Machine-learning estimates, not calculations

With surrogate HSE06, we obtain for V_C-mediated Ta_C diffusion in silicon carbide (P6_3mc, #186) (4H, q=+2) a migration barrier of 4.68 eV.
Calculations on a complex of Ti substituting for Sn and S substituting for O in rutile tin dioxide with ML-predicted HSE06 yield a binding energy (> 0 is attractive) for neutral pair from neutral constituents of 0.15 eV.
Calculations on a complex of Ga substituting for Zr and Be substituting for Zr in ordered Hf0.5Zr0.5O2 (Pc, #7) (modeled as an ordered alloy) with ML-predicted HSE06 yield a binding energy (> 0 is attractive) for neutral pair from neutral constituents of 1.19 eV.
Calculations on a complex of a F interstitial and Ag substituting for Hf in monoclinic hafnia with ML-predicted HSE06 (remark: shallow levels aren't counted) yield an E(2-/4-) - E_VBM of 2.54 eV.
With ML-predicted HSE06, we obtain for a complex of a H interstitial and substitutional Bi in cubic diamond (carbon) (remark: shallow levels aren't counted) an E(1+/0) - E_VBM of 1.75 eV.
Calculations on a complex of Ti substituting for Ga and O substituting for N in hexagonal gallium nitride with ML-HSE06 (remark: shallow levels aren't counted) yield an E(2+/1+) - E_VBM of 2.03 eV.
Calculations on Re on Si's site next to a vacancy of O in α-quartz SiO2 (P3221) with ML-predicted HSE06 yield a binding energy (> 0 is attractive) for Re_Si (q = +2) + V_O (q = 0) ⇌ (Re_Si-V_O) (q = +2) of 1.78 eV.
Calculations on a complex of a vanadium interstitial and substitutional Se in silicon-I with estimated HSE06 yield a binding energy (> 0 is attractive) for neutral pair from neutral constituents of 1.23 eV.
With ML-HSE06, we obtain for a complex of Mo substituting for Al and Mg substituting for Al in sapphire (aluminum oxide) a binding energy (> 0 is attractive) for neutral pair from neutral constituents of 4.24 eV.
With ML-estimated HSE06, we obtain for a complex of an O interstitial and a Cr interstitial in wurtzite aluminum nitride (remark: shallow levels aren't counted) an E(2+/1+) - E_VBM of 1.66 eV.
With ML-HSE06, we obtain for a complex of W substituting for In and Ti substituting for In in IGZO (P2/m, #10) (modeled as an ordered alloy) a binding energy (> 0 is attractive) for Ti_In (q = +1) + W_In (q = +1) ⇌ (Ti_In-W_In) (q = +2) of -0.22 eV.
With ML-HSE06, we obtain for a complex of a Fe interstitial and substitutional Sb in alpha-germanium (remark: shallow levels aren't counted) an E(2+/1+) - E_VBM of 0.18 eV.
With surrogate r2SCAN, we obtain for V_Au-mediated O_Au diffusion in gold (Fm-3m, #225) (fcc) a migration barrier of 0.36 eV.
With ML-predicted r2SCAN, we obtain for V_O-mediated S_O diffusion in zirconium dioxide (P4_2/nmc, #137) (tetragonal, q=+2) a migration barrier of 1.55 eV.
Calculations on a complex of La substituting for In and Be substituting for In in bixbyite indium(III) oxide with ML-estimated HSE06 (remark: shallow levels aren't counted) yield an acceptor ionization energy (0/1-) of 1.32 eV.
With ML-predicted r2SCAN, we obtain for V_Si-mediated N_Si diffusion in nickel monosilicide (Pnma, #62) (orthorhombic) a migration barrier of 1.79 eV.
With ML-estimated r2SCAN, we obtain for V_N-mediated Y_N diffusion in zirconium nitride (Fm-3m, #225) (rock-salt) a migration barrier of 4.06 eV.
Calculations on a complex of a Fe interstitial and Li substituting for Ce in cubic cerium dioxide with estimated HSE06 yield a binding energy (> 0 is attractive) for Li_Ce (q = -3) + Fe_i (q = +1) ⇌ (Li_Ce-Fe_i) (q = -2) of 1.55 eV.
Calculations on a complex of P substituting for Si and Ge substituting for Hf in hafnium silicate (I4_1/amd, #141) with ML-estimated HSE06 yield a binding energy (> 0 is attractive) for Ge_Hf (q = -2) + P_Si (q = +1) ⇌ (Ge_Hf-P_Si) (q = -1) of 1.03 eV.
With surrogate HSE06, we obtain for a complex of Ga substituting for Be and Br substituting for O in wurtzite beryllium oxide a binding energy (> 0 is attractive) for neutral pair from neutral constituents of 3.54 eV.
With ML-estimated HSE06, we obtain for a complex of a H interstitial and Sc substituting for Ge in tetragonal germania a binding energy (> 0 is attractive) for Sc_Ge (q = 0) + H_i (q = +1) ⇌ (Sc_Ge-H_i) (q = +1) of 0.49 eV.
Calculations on a complex of a K interstitial and F substituting for O in β-gallium(III) oxide with surrogate HSE06 yield a binding energy (> 0 is attractive) for F_O (q = +1) + K_i (q = +1) ⇌ (F_O-K_i) (q = +2) of -0.36 eV.
With ML-estimated HSE06, we obtain for a complex of a Ca vacancy and Sn substituting for Ca in alpha-calcium fluoride a binding energy (> 0 is attractive) for EF at midgap of 1.79 eV.
Calculations on V_Zn-mediated W_Zn diffusion in zinc sulphide (F-43m, #216) (zinc-blende, q=-2) with ML-predicted HSE06 yield a migration barrier of 1.83 eV.